Surrogate-model predictions for materials that may not exist (not first-principles results)

ML-r2SCAN shifted to the HSE06 gap + SOC run on LiInPo2 in I-42d finished: refractive index at 589 nm (along c) = 3.36
ML-r2SCAN shifted to the HSE06 gap + SOC run on RbBi(SZrN)4 in P21212 finished: refractive index at 589 nm (along c) = 2.81
ML-r2SCAN+rVV10 shifted to the HSE06 gap run on BeN₆O₁₄ in Fdd2 finished: refractive index at 589 nm (along c) = 1.72
ML-r2SCAN+U shifted to the HSE06 gap run on Rb3V4O8(BiO3)2Cl in Pnnm finished: refractive index at 589 nm (along c) = 2.02
ML-r2SCAN shifted to the HSE06 gap run on Ba₂F₂MnTe₃ in Pnma finished: refractive index at 589 nm (along c) = 2.27
ML-r2SCAN+U shifted to the HSE06 gap run on Cs7Tl2Mo9Pb3F45 in C2/c finished: refractive index at 589 nm (along c) = 1.67
ML-r2SCAN shifted to the HSE06 gap run on AgCsF₆Ge in P312 finished: refractive index at 589 nm (along c) = 1.41
ML-r2SCAN+U+rVV10 shifted to the HSE06 gap run on Al₂Br₄CoCu₂F₁₀Rb₄ in Pc finished: refractive index at 589 nm (along c) = 1.63
ML-r2SCAN+rVV10 shifted to the HSE06 gap run on SSe₂Sr₃ in Immm finished: refractive index at 589 nm (along c) = 2.25
ML-r2SCAN shifted to the HSE06 gap + SOC run on F₆MgRbTl in Imma finished: refractive index at 589 nm (along c) = 1.48
ML-r2SCAN+rVV10 shifted to the HSE06 gap run on H₂Hf₂SeTe₂ in R3̄m finished: refractive index at 589 nm (along c) = 3.72
ML-r2SCAN+rVV10 shifted to the HSE06 gap run on P₂Sn in Pbam finished: refractive index at 589 nm (along c) = 4.28
ML-r2SCAN+rVV10 shifted to the HSE06 gap run on Cl₂FSrTl in Aea2 finished: refractive index at 589 nm (along c) = 1.88
ML-r2SCAN+rVV10 shifted to the HSE06 gap run on tetragonal BaF₄Sn finished: refractive index at 589 nm (along c) = 1.74
ML-r2SCAN+rVV10 shifted to the HSE06 gap run on Rb7O2BrCl2 in Imm2 finished: refractive index at 589 nm (along c) = 1.70
ML-r2SCAN shifted to the HSE06 gap + SOC run on Cd2SnGeS4 in I-42m finished: refractive index at 589 nm (along c) = 3.30
ML-r2SCAN shifted to the HSE06 gap run on Cu₂F₈Si in I222 finished: refractive index at 589 nm (along c) = 1.44
ML-r2SCAN shifted to the HSE06 gap + SOC run on Li2Tl9Pb2I13Br2 in C2/m finished: refractive index at 589 nm (along c) = 2.71
ML-r2SCAN+rVV10 shifted to the HSE06 gap run on C₂₁H₃₀CuF₆Bi in C2/c finished: refractive index at 589 nm (along c) = 1.70
ML-r2SCAN+rVV10 shifted to the HSE06 gap run on Ag2TaSbO6 in R-3 finished: refractive index at 589 nm (along c) = 2.20
ML-r2SCAN+U shifted to the HSE06 gap run on Cs₃F₉SnV₂ in P3̄m1 finished: refractive index at 589 nm (along c) = 1.73
ML-r2SCAN shifted to the HSE06 gap run on AsMn₄P₄S₃ in P1̄ finished: refractive index at 589 nm (along c) = 4.16
ML-r2SCAN+rVV10 shifted to the HSE06 gap run on Ba₂GaInS₅ in Cmc2₁ finished: refractive index at 589 nm (along c) = 2.46
ML-r2SCAN+U shifted to the HSE06 gap run on MnO₆PtSn in P4₂nm finished: refractive index at 589 nm (along c) = 2.94
ML-r2SCAN shifted to the HSE06 gap run on K₂SnCl₄·H₂O in Pnma finished: refractive index at 589 nm (along c) = 1.80
ML-r2SCAN+U shifted to the HSE06 gap run on BGe₂MnMo₂O₁₁ in P2₁/m finished: refractive index at 589 nm (along c) = 2.24
ML-r2SCAN+U shifted to the HSE06 gap run on Cr₂KNaO₁₂Ti₄ in P1̄ finished: refractive index at 589 nm (along c) = 2.13
ML-r2SCAN shifted to the HSE06 gap run on AlCu₂S₄Y in I4̄ finished: refractive index at 589 nm (along c) = 2.59
ML-r2SCAN shifted to the HSE06 gap run on Mg₂O₄Si in Fddd finished: refractive index at 589 nm (along c) = 1.66
ML-r2SCAN shifted to the HSE06 gap run on LaLiPbSSe₂ in Cmcm finished: refractive index at 589 nm (along c) = 3.08
ML-r2SCAN+U shifted to the HSE06 gap run on IrMgMnO₆ in P3̄1c finished: refractive index at 589 nm (along c) = 3.19
ML-r2SCAN+rVV10 shifted to the HSE06 gap run on Rb2PdI2Cl4 in I4/mmm finished: refractive index at 589 nm (along c) = 3.07